Machine-learning estimates, not calculations

crystalline InGaZnO4, with Ga and Zn ordered in rows, As on O's site next to Ti on Zn's site by surrogate HSE06 (remark: shallow levels aren't counted) -> ε(+2/+1) − E_V 1.26 eV
monoclinic HfO2, Nb on Hf's site next to interstitial Mn by ML-HSE06 (remark: shallow levels aren't counted) -> thermodynamic charge transition level (-1/-2) from the valence band 4.83 eV